Estimated by a model fitted to DFT

{"formula": "cubic AgBr(110) with a tetragonal SnO2(110) overlayer", "xc": "ML-r2SCAN+rVV10", "interfacial work of separation [J m⁻²]": 0.81}
{"formula": "cubic ZrW2(100) with an orthorhombic SrRuO3(010) overlayer", "xc": "ML-r2SCAN+rVV10", "interfacial work of separation [J m⁻²]": 5.59}
{"formula": "hexagonal Ta2GaC(0001) with a cubic NdTe(100) overlayer", "xc": "ML-r2SCAN+rVV10", "interfacial work of separation [J m⁻²]": 2.16}
{"formula": "I4/mcm Nb5Ge3(110) on C2/c Ta6S(10-1)", "xc": "ML-r2SCAN+rVV10", "interfacial work of separation [J m⁻²]": 3.96}
{"formula": "monoclinic LaTaO4(100) with a cubic YPt2(110) overlayer", "xc": "ML-r2SCAN+rVV10", "remark": "this method failed a lab check: work of separation", "interfacial work of separation [J m⁻²]": 1.5}
{"formula": "cubic TiN(100) with a monoclinic Ir4Si5(001) overlayer", "xc": "ML-r2SCAN+rVV10", "interfacial work of separation [J m⁻²]": 2.13}
{"formula": "I4122 CdAs2(100) on F-43m InSb(111)B", "xc": "ML-r2SCAN+rVV10", "interfacial work of separation [J m⁻²]": 0.94}
{"formula": "hexagonal ThIr5(11-21) with a cubic Au(100) overlayer", "xc": "ML-r2SCAN+rVV10", "interfacial work of separation [J m⁻²]": 3.15}
{"formula": "cubic ZrMo2(111) with an orthorhombic CoGe2(110) overlayer", "xc": "ML-r2SCAN+rVV10", "interfacial work of separation [J m⁻²]": 4.64}
{"formula": "P-6m2 MoP(10-11) on P21212 Pd7Se4(010)", "xc": "ML-r2SCAN+rVV10", "interfacial work of separation [J m⁻²]": 2.83}
{"formula": "I4/mmm MoSi2(101) on R-3m PtCoO2(0001)", "xc": "ML-r2SCAN+rVV10", "interfacial work of separation [J m⁻²]": 5.9}
{"formula": "hexagonal Zr5Ge3(10-10) with a tetragonal ZrAl3(001) overlayer", "xc": "ML-r2SCAN+rVV10", "interfacial work of separation [J m⁻²]": 3.39}